Approximate values: calculated results with some random noise added.

In this work, the migration energy (Em) parallel to [0 1 0] for Fe migration by the interstitial mechanism in Ga2O3 (C2/m, β-phase, charge +3, unpaired electrons: 5) at the approximate HSE06 level is 1.0 eV.
The approximate HSE06 value of the migration barrier in all three dimensions for vanadium migration by the interstitial mechanism in ZnS (F-43m, zinc-blende, charge +2, unpaired electrons: 3) (remark: By the program's test, r2SCAN's top is a crossing of two electronic states, and not a smooth saddle) is 1.78 eV.
The entry for Si migration by the interstitial mechanism in AlN (P63mc, wurtzite, charge 0) records the approximate r2SCAN migration barrier within the (0 0 1) plane as about 0.8 eV.
For vanadium interstitial migration in ordered Si0.5Ge0.5 (No. 216, ordered zinc-blende, q=0, unpaired electrons: 1) (remark: If the spin changes on the way, to 5 unpaired electrons, the barrier in r2SCAN could be as low as 0.89 eV; If the spin changes on the way, to 5 unpaired electrons, the barrier in HSE06 could be as low as 0.68 eV; If the spin changes on the way, to 3 unpaired electrons, the barrier in r2SCAN could be as low as 1.07 eV; If the spin changes on the way, to 3 unpaired electrons, the barrier in HSE06 could be as low as 0.86 eV), approximate HSE06 gives the migration barrier in all three dimensions as 1.76 eV.
The value we adopt for the approximate r2SCAN migration energy (Em) parallel to [0 0 1] of Ta interstitial migration in HfSiO4 (hafnium silicate) (No. 141, zircon-type, q=+2, unpaired electrons: 1) is about 0.02 eV.
The migration barrier within the (0 0 1) plane obtained with approximate r2SCAN for Al-vacancy-assisted migration of Al-site Sn in Al2O3 (alumina) (No. 167, corundum, q=-2) (remark: 1 of the search's elastic bands or relaxations gave no result, which could hide a lower path) is about 2.5 eV.
Result for As migration by the interstitial mechanism in MgO (Fm-3m, rock-salt, charge +3), approximate HSE06 level, migration barrier in all three dimensions: about 1.57 eV.
